Properties predicted by machine learning for known or invented materials (not simulated directly):

## Bi2CuTiO6 in P2_1/c
ML-r²SCAN results
hole effective mass mp*: 2.30 m0

## C10H16N2O8Si in P1
ML-r2SCAN+rVV10 results
hole effective mass mp*: 8.9 m0